Formula & Symmetry & Case & Theory & Remark & Result \\
\hline
ScMoN2 & P6_3/mmc & - & ML-DFT (r2SCAN) & - & shear elastic modulus 148 GPa \\
Hg2SnS2 & R-3m & - & ML-r2SCAN+rVV10, from the Fermi surface & - & direction-averaged plasma frequency 3.7 eV \\
Tl(0001)/RuSi(110) interface & - & - & ML-r2SCAN+rVV10 & this method failed a lab check & W_sep 1.4 J m-2 \\
melt-quenched amorphous P35Te25S21Al19 & - & - & ML-DFT (r2SCAN) & a learned potential made the glass & total dielectric constant (electronic + ionic) 14 \\
InAlSb (In fraction 0.1875)–AlAsSb (Sb fraction 0.75) heterointerface on a (001) GaSb substrate & - & - & ML-HSE06+SOC & this method failed a lab check & valence-band edge of In0.1875Al0.8125Sb above that of AlAs0.25Sb0.75 0.2 eV \\
PdSiSeS2 & C2/m & (100) slab, from the bulk band edges & ML-hybrid DFT (HSE06) & - & IP 6.5 eV \\
TlIn3S5 & C2/m & - & ML-DFT (r2SCAN) & - & ε(0) 27 \\
La0.5Bi0.5Ga0.25Sc0.75O3/NaTa0.5Sb0.5O3 on KTa0.25Nb0.75O3(001) & - & - & an ML model of a dielectric-dependent hybrid+SOC & this method failed a lab check & valence-band edge of La0.5Bi0.5Ga0.25Sc0.75O3 above that of NaTa0.5Sb0.5O3 1.2 eV \\
a-Fe62P24Co14 & - & - & ML-DFT (r2SCAN) & a learned potential made the glass & density 7.2 g/cm^3 \\
Fm-3m MgS(100) on P63/mmc MoS2(0001) & - & - & ML-r2SCAN+rVV10 with HSE06 band edges & - & valence-band edge of MgS above that of MoS2 -0.3 eV \\
CaY2MgF10 & C2/c & F vacancy, defect formation energy minimized over growth conditions & ML-r2SCAN with HSE06 band edges & further charges may be stable & formation energy (EF = Eg/2) -1.6 eV \\
Pr2WO6 & Pmn21 & interstitial O & ML-r2SCAN with HSE06 band edges & further charges may be stable; 4f levels left out & E(0/-) - E_VBM 2.1 eV \\
Mg2HgS3 & Cc & S antisite on the Hg site & ML-hybrid DFT (HSE06) & further charges may be stable & E(0/-) - E_VBM 2.0 eV \\
melt-quenched amorphous Hf0.84Ge0.16O2 & - & - & ML-r2SCAN with HSE06's shift & a learned potential made the glass; this method failed a lab check & estimated optical band gap Eg from the Tauc plot 5.3 eV \\
Sr2Bi2O2Te3 & C2/m & (20-1) surface & ML-DFT (r2SCAN) & - & IP 5.0 eV \\
BiOF & R3 & - & ML-DFT (r2SCAN) & - & electronic dielectric constant 4.2 \\